CaP2PbO6F2 [P-1]
functional: ML-r2SCAN shifted to the HSE06 gap
ideal solar cell efficiency for a 0.5 μm thick absorber with direct absorption only: 0.0 %

TiPb3I4O15 [P-1, #2]
functional: ML-r2SCAN+rVV10 shifted to the HSE06 gap
ideal solar cell efficiency for a 0.5 μm thick absorber with direct absorption only: 0.3 %

dysprosium zirconium sulfide Dy2ZrS5 [Pnma, #62]
functional: ML-r2SCAN shifted to the HSE06 gap
ideal solar cell efficiency for a 0.5 μm thick absorber with direct absorption only: 11.4 %

magnesium titanium platinum antimonide MgTiPt2Sb2 [I-42d, #122]
functional: ML-r2SCAN shifted to the HSE06 gap
ideal solar cell efficiency for a 0.5 μm thick absorber with direct absorption only: 24.1 %

Cd2GeO4 [Fddd, #70]
functional: ML-r2SCAN shifted to the HSE06 gap
ideal solar cell efficiency for a 0.5 μm thick absorber with direct absorption only: 2.4 %

C4H6O7Ca [P2_1, #4]
functional: ML-r2SCAN+rVV10 shifted to the HSE06 gap
ideal solar cell efficiency for a 0.5 μm thick absorber with direct absorption only: 0.0 %

C10H8Cl2GaN2 [C2/c, #15]
functional: ML-r2SCAN+rVV10 shifted to the HSE06 gap
ideal solar cell efficiency for a 0.5 μm thick absorber with direct absorption only: 2.7 %

CrTcBr2O2F6 [P2_1, #4]
functional: ML-r2SCAN+rVV10 shifted to the HSE06 gap
ideal solar cell efficiency for a 0.5 μm thick absorber with direct absorption only: 13.2 %

Sr3Hg3(PO4)4 [C2/c, #15]
functional: ML-r2SCAN shifted to the HSE06 gap
ideal solar cell efficiency for a 0.5 μm thick absorber with direct absorption only: 0.0 %

cesium sodium europium fluoride Cs2NaEuF6 [Fm-3m, #225]
functional: ML-r2SCAN shifted to the HSE06 gap
ideal solar cell efficiency for a 0.5 μm thick absorber with direct absorption only: 0.2 %

indium molybdenum sodium fluoride InMoNaF6 [P3, #143]
functional: ML-r2SCAN+U+rVV10 shifted to the HSE06 gap
ideal solar cell efficiency for a 0.5 μm thick absorber with direct absorption only: 3.5 %

InV(PO4)2 [C2/m, #12]
functional: ML-r2SCAN+U shifted to the HSE06 gap
ideal solar cell efficiency for a 0.5 μm thick absorber with direct absorption only: 0.3 %

thallium aluminum tin fluoride TlAlSn2F8 [P2_1/c, #14]
functional: ML-r2SCAN shifted to the HSE06 gap
ideal solar cell efficiency for a 0.5 μm thick absorber with direct absorption only: 0.0 %

Ba2NpAg2PbSe5 [R3m, #160]
functional: ML-r2SCAN+rVV10 shifted to the HSE06 gap
ideal solar cell efficiency for a 0.5 μm thick absorber with direct absorption only: 22.7 %

B24H30S18P6Tb2 [P-1]
functional: ML-r2SCAN+rVV10 shifted to the HSE06 gap
ideal solar cell efficiency for a 0.5 μm thick absorber with direct absorption only: 0.3 %

ordered Rb0.5Cs0.5TlI2 [P2/m, #10]
functional: ML-r2SCAN+rVV10 shifted to the HSE06 gap
ideal solar cell efficiency for a 0.5 μm thick absorber with direct absorption only: 0.3 %

Ca11Hg6Sb12 [C2/m]
functional: ML-r2SCAN+rVV10 shifted to the HSE06 gap
ideal solar cell efficiency for a 0.5 μm thick absorber with direct absorption only: 14.5 %

silver strontium indium phosphide AgSr2InP3 [C2/m, #12]
functional: ML-r2SCAN shifted to the HSE06 gap
ideal solar cell efficiency for a 0.5 μm thick absorber with direct absorption only: 13.2 %

CeMgTeO6 [P-31c, #163]
functional: ML-r2SCAN shifted to the HSE06 gap
ideal solar cell efficiency for a 0.5 μm thick absorber with direct absorption only: 1.3 %

calcium zinc hafnium nitride Ca2Zn2HfN4 [C2/m, #12]
functional: ML-r2SCAN shifted to the HSE06 gap
ideal solar cell efficiency for a 0.5 μm thick absorber with direct absorption only: 18.1 %

zinc indium tantalum phosphide Zn2InTaP4 [I-42m, #121]
functional: ML-r2SCAN shifted to the HSE06 gap
ideal solar cell efficiency for a 0.5 μm thick absorber with direct absorption only: 17.2 %

Sr2GeSe2S2 [P2_1/m, #11]
functional: ML-r2SCAN+rVV10 shifted to the HSE06 gap
ideal solar cell efficiency for a 0.5 μm thick absorber with direct absorption only: 4.1 %

cesium chromium oxide Cs3Cr2O8 [P-1, #2]
functional: ML-r2SCAN shifted to the HSE06 gap
ideal solar cell efficiency for a 0.5 μm thick absorber with direct absorption only: 0.9 %

K2Ni2SbO6 [C2/m]
functional: ML-r2SCAN+U shifted to the HSE06 gap
ideal solar cell efficiency for a 0.5 μm thick absorber with direct absorption only: 18.9 %